Estimated by a model fitted to DFT

the CeO2(110)/Cu2GeS3(010) interface was studied in estimated r2SCAN+rVV10, where its W_sep equals 1.4 J m⁻².
Within estimated r2SCAN+rVV10, Cmcm YGe(001) on P6/mmm YSi2(10-11) is found to have a W_sep of 2.22 J m⁻².
Within estimated r2SCAN+rVV10, Pnma NiGe(011) on I4/mcm KInTe2(110) (remark: this method failed a lab check: work of separation) is found to have a W_sep of 0.81 J m⁻².
Within estimated r2SCAN+rVV10, the LaRu2(110)/Ca3WO6(010) interface (remark: this method failed a lab check: work of separation) is found to have a W_sep of 2.18 J m⁻².
Within estimated r2SCAN+rVV10, the NiS(11-20)/LaInO3(001) interface (remark: this method failed a lab check: work of separation) is found to have a W_sep of 0.96 J m⁻².
the NaBr(100)/cubic GaN(110) interface was studied in estimated r2SCAN+rVV10, where its W_sep equals 0.39 J m⁻².
Within estimated r2SCAN+rVV10, I4/mcm CoSn2(110) on Pnma BaCO3(100) (remark: this method failed a lab check: work of separation) is found to have a W_sep of 0.53 J m⁻².
P6/mmm LaCu2(10-10) on P63/mmc Mg(10-10) was studied in estimated r2SCAN+rVV10, where its W_sep equals 2.15 J m⁻².
Within estimated r2SCAN+rVV10, the CdSiAs2(110)/SrCN2(11-20) interface is found to have a W_sep of 0.84 J m⁻².
the Zr5Te6(11-20)/CdUO4(010) interface was studied in estimated r2SCAN+rVV10 (remark: this method failed a lab check: work of separation), where its W_sep equals 1.91 J m⁻².
the HoMg(110)/CoB(210) interface was studied in estimated r2SCAN+rVV10, where its W_sep equals 3.33 J m⁻².
Within estimated r2SCAN+rVV10, the TaAs(101)/Ru(0001) interface is found to have a W_sep of 3.99 J m⁻².
the Cu3TaSe4(110)/BiFeO3(11-20) interface was studied in estimated r2SCAN+rVV10, where its W_sep equals 0.94 J m⁻².
the ZrSiS(001)/Cu2CdGeSe4(001) interface was studied in estimated r2SCAN+rVV10 (remark: this method failed a lab check: work of separation), where its W_sep equals 0.36 J m⁻².
I4/mmm In(001) on R-3m Bi3Se4(0001) was studied in estimated r2SCAN+rVV10, where its W_sep equals 0.37 J m⁻².
Within estimated r2SCAN+rVV10, Pt(111) on WO2(111) (tugarinovite structure) (remark: this method has passed no lab check, and failed one on pairs that react) is found to have a W_sep of 2.26 J m⁻².
Im-3m K(110) on P4/nmm BiOBr(001) was studied in estimated r2SCAN+rVV10 (remark: this method failed a lab check: work of separation), where its W_sep equals 0.64 J m⁻².
Within estimated r2SCAN+rVV10, the Ba3P4(010)/SrMg2N2(0001) interface is found to have a W_sep of 0.63 J m⁻².
the Cs2S3(110)/PtS2(0001) interface was studied in estimated r2SCAN+rVV10, where its W_sep equals 0.25 J m⁻².
Within estimated r2SCAN+rVV10, Cmcm TaB(001) on P63/mmc YCuO2(11-22) (remark: this method failed a lab check: work of separation) is found to have a W_sep of 2.61 J m⁻².
the RuTe2(100)/LaBr3(11-20) interface was studied in estimated r2SCAN+rVV10, where its W_sep equals 0.53 J m⁻².
Within estimated r2SCAN+rVV10, the Rb2Te(111)/Zr2N2S(0001) interface is found to have a W_sep of 0.41 J m⁻².
Pm-3m AuZn(110) on P21/m HfSe3(10-1) was studied in estimated r2SCAN+rVV10 (remark: this method failed a lab check: work of separation), where its W_sep equals 0.94 J m⁻².
Within estimated r2SCAN+rVV10, the YZn(100)/ScB12(110) interface is found to have a W_sep of 4.08 J m⁻².